Surrogate-model predictions

Pmn21 TaIrTe4(001) on I4/mcm RbN3(100) | estimated r2SCAN+rVV10 (remark: this method failed a lab check: work of separation) | W_sep 0.3 J/m²
Mo(110)/Ga2Te5(100) | estimated r2SCAN+rVV10 (remark: this method failed a lab check: work of separation) | W_sep 2.5 J/m²
V(110)/Sr3SiO(100) | estimated r2SCAN+rVV10 (remark: this method failed a lab check: work of separation) | W_sep 1.5 J/m²
Cu(111)/PdHg(101) | estimated r2SCAN+rVV10 | W_sep 2.6 J/m²
PrPt2(111)/CuAu3(100) | estimated r2SCAN+rVV10 | W_sep 3.2 J/m²
VIr3(111)/ScCl3(0001) | estimated r2SCAN+rVV10 (remark: this method failed a lab check: work of separation) | W_sep 0.3 J/m²
Pnma Co2Si(001) on Imma BaPbO3(121) | estimated r2SCAN+rVV10 (remark: this method failed a lab check: work of separation) | W_sep 3.5 J/m²
Ti5Te4(110)/V(100) | estimated r2SCAN+rVV10 | W_sep 2.3 J/m²
Ta3Al2C(100)/TaP(001) | estimated r2SCAN+rVV10 | W_sep 4.6 J/m²
KCl(100)/Ba2HfS4(001) | estimated r2SCAN+rVV10 | W_sep 0.3 J/m²
Pm-3n Mo3Ge(100) on Pm-3m SrMg(111) | estimated r2SCAN+rVV10 | W_sep 2.3 J/m²
Pt2Si(101)/TiS2(0001) | estimated r2SCAN+rVV10 (remark: this method failed a lab check: work of separation) | W_sep 1.1 J/m²
Ca(110)/TiNb3O6(10-11) | estimated r2SCAN+rVV10 (remark: this method failed a lab check: work of separation) | W_sep 1.9 J/m²
CoGe2(111)/SrZnF4(001) | estimated r2SCAN+rVV10 (remark: this method failed a lab check: work of separation) | W_sep 0.4 J/m²
YSi(001)/LiPd(0001) | estimated r2SCAN+rVV10 | W_sep 2.9 J/m²
Sr3Sn2O7(100)/orthorhombic CsPbBr3(010) | estimated r2SCAN+rVV10 | W_sep 0.9 J/m²
Ta(110) on a RuO2(110) (rutile structure) substrate | estimated r2SCAN+rVV10 (remark: this method has passed no lab check, and failed one on pairs that react) | W_sep 4.8 J/m²
Fm-3m Cu(110) on R-3c Fe2O3(0001) | estimated r2SCAN+rVV10 (remark: this method failed a lab check: work of separation) | W_sep 2.1 J/m²
MgSb2O6(001)/BaHBr(001) | estimated r2SCAN+rVV10 | W_sep 0.7 J/m²
Pm-3m TmTl(111) on P63/mmc WB2(0001) | estimated r2SCAN+rVV10 | W_sep 3.3 J/m²
HfN(100)/TaP(001) | estimated r2SCAN+rVV10 | W_sep 5.6 J/m²
Fe(100)/cubic NbN(100) | estimated r2SCAN+rVV10 | W_sep 2.9 J/m²
P6/mmm ScB2(0001) on P-62m SrP(10-10) | estimated r2SCAN+rVV10 (remark: this method failed a lab check: work of separation) | W_sep 2.5 J/m²
Ta(110)/LaMg2(100) | estimated r2SCAN+rVV10 | W_sep 2.5 J/m²